Estimates, from a fitted model

# ML-estimated band-gap energy [electronvolts]; ML-estimated bulk modulus [GPa]; ML-estimated shear modulus G [gigapascals]; ML-estimated highest phonon frequency [cm⁻¹]; ML-estimated Debye temperature θ_D [K]
SmSe0.5Te0.5ClO3 = 4.11, 51, 22, 770, 250
Ba2As1.44Sb0.56S5 = 1.93, 30.1, 17, 410, 220
Cd3NdP3 = 0.81, 62, 33, 290, 270
Cu2ZnHf0.47Ga0.53S4 = 2.12, 83, 31, 400, 310
Tm0.3Lu0.7HSeO5 = 5.04, 76, 35, 1700, 340
KBi(SO4)2 = 4.07, 38.9, 24, 1200, 310
Pb0.82Sn0.18Se = 0.05, 52, 26, 51, 180
Cr3Cs3SSb2Se8 = 1.00, 24.6, 14, 330, 170
SrTi0.75Pt0.25O3 = 2.40, 157, 79, 790, 450
Cd0.57Zn0.5S0.5Se0.43 = 2.31, 62, 23, 310, 240
Cl6Se8W = 1.63, 14.3, 7.4, 410, 150
BrCa3O10V3 = 2.80, 70, 31, 930, 410
Cs3Sb1.89Bi0.11Cl9 = 2.89, 13.6, 7.4, 310, 150
CuK2PS4 = 2.69, 25.5, 11, 600, 240
Cd0.5In2.25Ag0.045K0.205Te4 = 1.05, 24.2, 12, 200, 150
BaZnGe0.9Sn0.1Se4 = 2.42, 30.9, 17, 310, 200
Cs2MgSe8Si3 = 2.90, 18.3, 9, 520, 160
In8Se1.96Te13.04 = 0.97, 24.5, 13, 200, 160
Cl6Cs2GeSn = 2.77, 18.1, 9, 240, 170
ReBr4 = 1.26, 13.4, 7.8, 290, 120
Ca3.35Pr0.495Ce0.165Bi3 = 0.34, 41.3, 23, 210, 190
BBiIn2S6 = 1.86, 33.6, 19, 750, 220
La0.25Bi0.75TaO2N = 1.74, 152, 80, 830, 340
CdCsLaO3 = 3.60, 68, 29, 550, 260
YO0.035S0.665H1.6 = 2.66, 80, 56, 1100, 450
CuN2O2Zr2 = 1.36, 169, 73, 760, 460
As0.13SiP0.87 [C2/m, #12] = 1.81, 34.5, 28, 560, 370
Ga0.832In0.168P0.05Sb0.95 [F-43m, #216] = 0.59, 57, 31, 290, 260
KZn2FeO4 = 2.66, 85, 29, 710, 360
CrCsNbO6 [Fd-3m, #227] = 2.19, 39.8, 19, 1000, 260
Cd2Ge4Na2O11 [P-1, #2] = 4.04, 78, 37, 880, 390
GaInS6Zn3 = 3.06, 64, 26, 390, 300